Estimates from a network trained on simulations for known or invented materials (not simulated directly):

Q: What does ML-r2SCAN+rVV10 give for I4/mmm WSi2(110) on P-4m2 InGaAs2(100) [zincblende (110)] (remark: this method failed a lab check)?
A: The separation work is 1.6 J/m^2.

Q: What does ML-r2SCAN+rVV10 give for Cu(111) deposited on LaZn(111) (remark: this method failed a lab check)?
A: The separation work is 2.6 J/m^2.

Task: estimate the ML-r2SCAN+rVV10 result for NaYS2(10-14) deposited on c-BN(100) (remark: this method failed a lab check).
Answer: separation work 1.0 J/m^2

Q: What does ML-r2SCAN+rVV10 give for I-42d CuAlTe2(110) on R3m MoS2(0001) (remark: this method failed a lab check)?
A: The separation work is 0.2 J/m^2.

Task: estimate the ML-r2SCAN+rVV10 result for F-43m CdS(110) on P4/mmm TaRu(101) (remark: this method failed a lab check).
Answer: separation work 2.2 J/m^2

Task: estimate the ML-r2SCAN+rVV10 result for Fm-3m ZrC(100) on Pbcn MgNb2O6(100) (remark: this method failed a lab check).
Answer: separation work 1.1 J/m^2

Task: estimate the ML-r2SCAN+rVV10 result for AgCuS(100) deposited on La2SiO5(100) (remark: this method failed a lab check).
Answer: separation work 0.8 J/m^2

Q: What does ML-r2SCAN+rVV10 give for LaSb(100) deposited on BeS(110) (remark: this method failed a lab check)?
A: The separation work is 0.3 J/m^2.

Q: What does ML-r2SCAN+rVV10 give for TiAl(101) deposited on GdScO3(001) (remark: this method failed a lab check)?
A: The separation work is 2.2 J/m^2.

Q: What does ML-r2SCAN+rVV10 give for Ag3Sn(001) deposited on Bi2O2Se(112) (remark: this method failed a lab check)?
A: The separation work is 0.8 J/m^2.

Task: estimate the ML-r2SCAN+rVV10 result for ZrS(001) deposited on Ca4P2O(001) (remark: this method failed a lab check).
Answer: separation work 0.6 J/m^2

Q: What does ML-r2SCAN+rVV10 give for I4/mmm Hf3Te2(001) on Fm-3m TaN(100) (remark: this method failed a lab check)?
A: The separation work is 0.9 J/m^2.

Q: What does ML-r2SCAN+rVV10 give for NiGe(101) deposited on TiB2(10-11), coincidence cell 3 (remark: this method failed a lab check)?
A: The separation work is 3.2 J/m^2.

Task: estimate the ML-r2SCAN+rVV10 result for Imm2 Cu2SnTe3(010) on Pa-3 CuS2(100) (remark: this method failed a lab check).
Answer: separation work 0.5 J/m^2

Task: estimate the ML-r2SCAN+rVV10 result for LaOF(100) deposited on Li2Te(110) (remark: this method failed a lab check).
Answer: separation work 1.1 J/m^2

Task: estimate the ML-r2SCAN+rVV10 result for Gd2BiO2(001) deposited on SiGe(110) (remark: this method failed a lab check).
Answer: separation work 2.7 J/m^2

Task: estimate the ML-r2SCAN+rVV10 result for Ta2C(0001) deposited on TiRu(110) (remark: this method failed a lab check).
Answer: separation work 5.6 J/m^2

Task: estimate the ML-r2SCAN+rVV10 result for I4/mmm Sr2ZnN2(001) on P63/mmc LiO(0001) (remark: this method failed a lab check).
Answer: separation work 1.9 J/m^2

Task: estimate the ML-r2SCAN+rVV10 result for R3m InSe(0001) on P-4m2 InGaAs2(100) [zincblende (110)] (remark: this method failed a lab check).
Answer: separation work 0.2 J/m^2

Task: estimate the ML-r2SCAN+rVV10 result for F-43m InAs(110) on Pnma SrZrO3(010) (remark: this method failed a lab check).
Answer: separation work 0.7 J/m^2

Q: What does ML-r2SCAN+rVV10 give for P63/mmc Os(0001) on Fd-3m C(111), fit 2 (remark: this method failed a lab check)?
A: The separation work is 6.2 J/m^2.

Q: What does ML-r2SCAN+rVV10 give for CaCO3(10-14) deposited on Ba2TiO4(001) (remark: this method failed a lab check)?
A: The separation work is 0.9 J/m^2.

Q: What does ML-r2SCAN+rVV10 give for MgTa2O6(100) deposited on NiMnSb(100) (remark: this method failed a lab check)?
A: The separation work is 1.3 J/m^2.

Q: What does ML-r2SCAN+rVV10 give for SrTe(100) deposited on MoP(10-11) (remark: this method failed a lab check)?
A: The separation work is 1.2 J/m^2.

Task: estimate the ML-r2SCAN+rVV10 result for BAs(100) deposited on BaCl2(100) (remark: this method failed a lab check).
Answer: separation work 0.5 J/m^2

Q: What does ML-r2SCAN+rVV10 give for In4Se3(100) deposited on SrBi2Ta2O9(100) (remark: this method failed a lab check)?
A: The separation work is 0.8 J/m^2.

Q: What does ML-r2SCAN+rVV10 give for R-3m BaGeF6(11-20) on Fm-3m SrF2(111) (remark: this method failed a lab check)?
A: The separation work is 0.5 J/m^2.

Task: estimate the ML-r2SCAN+rVV10 result for P63/mmc Nb4AlC3(0001) on Fd-3m Ge(100), fit 3 (remark: this method failed a lab check).
Answer: separation work 3.2 J/m^2

Q: What does ML-r2SCAN+rVV10 give for NaCl(100) deposited on InS(010) (remark: this method failed a lab check)?
A: The separation work is 0.2 J/m^2.

Task: estimate the ML-r2SCAN+rVV10 result for RuB2(001) deposited on hexagonal MoTe2(0001) (remark: this method failed a lab check).
Answer: separation work 1.2 J/m^2

Q: What does ML-r2SCAN+rVV10 give for TiS3(10-1) deposited on cubic CdSe(100) (remark: this method failed a lab check)?
A: The separation work is 0.3 J/m^2.

Task: estimate the ML-r2SCAN+rVV10 result for Pm-3m YZn(100) on P6222 NbSi2(10-10) (remark: this method failed a lab check).
Answer: separation work 3.5 J/m^2